Values estimated by a neural network

scandium disilicate in Fd$\bar{3}$m, No. 227, point defect $\mathrm{Zr_{Sc}}$ by ML-r²SCAN with HSE06 band edges (remark: further charges may be stable) -> (+/0) charge transition level above the VBM 4.65 eV